These calculated values have been blurred a little, so none is exact.

Method: approximate r2SCAN+rVV10 with HSE06 band edges; property: valence band lineup (PdS2 measured from LaOBr); structure: a bilayer with LaOBr on top of PdS2 (remark: this method failed a lab check: barrier for holes); value: about 1.58 eV.
For the V_Ge–V_Ge complex in germanium (remark: v_Ge–v_Ge(0) may not be converged), the E_bind (positive = bound) for neutral defects at the approximate hybrid DFT (HSE06) level of theory is about 1.49 eV.
The approximate DFT (r2SCAN) data give the work of adhesion W_ad for rigid separation for the PtW/a-Al2O3 interface (remark: a learned potential made the glass) as 2.0 J m-2.
The value we adopt for the approximate DFT (r2SCAN) per-defect segregation energy of a Σ17(410) grain boundary in Ir, second form, with S in hole 1 and N for its roomy atom, in a 2-fold cell is about -1.6 eV.
Within approximate DFT (r2SCAN), the E_m (3D, upper bound) for B migration by the interstitial mechanism in ZrO2 (P42/nmc, tetragonal, charge +3) (remark: With this defect the whole of the smaller supercell can distort from the tetragonal structure, and fall in r2SCAN by 0.2 eV) comes to 1.86 eV.
Q: What is the approximate hybrid DFT (HSE06) E_bind (positive = bound) for Ga_Al^× + Zn_Al′ -> (Ga_Al-Zn_Al)′ for Ga on Al's site next to Zn on Al's site in wurtzite AlN (P63mc)? A: 0.00 eV.
According to approximate hybrid DFT (HSE06), the dopant energy at the interface relative to that in bulk GaSb for beryllium occupying the gallium site at the boundary between the InAs layer and the underlying GaSb(001) (1.33 x 10^14 cm^-2) equals about 0.03 eV.
The predicted trap level E_t − E_v (5+/4+) for the N_O–Nb_Hf complex in monoclinic hafnium(IV) oxide (P21/c) (remark: the host may rearrange around N_O–Nb_Hf(+4)), using approximate hybrid DFT (HSE06), is 0.46 eV.
Note on a substitutional Mn impurity (Al or Ga site) at the Al0.5Ga0.5As/GaAs(001) interface (1.56 x 10^14 cm^-2): dopant energy at the interface relative to that in bulk Al0.5Ga0.5As with approximate DFT (r2SCAN) is about 0.0 eV.
With exchange and correlation described by approximate HSE06+SOC, the conduction band lineup (In0.25Al0.3125Ga0.4375Sb measured from In0.75Ga0.25As) for the In0.75Ga0.25As–In0.25Al0.3125Ga0.4375Sb heterointerface, strained to InAs (110) is about 1.4 eV.
The approximate r2SCAN with hybrid band edges value of the hole injection barrier for a-Sm2O3 on a 1L MoTe2 substrate (remark: a learned potential made the glass; this method failed its lab check; 4f levels left out) is about 1.58 eV.
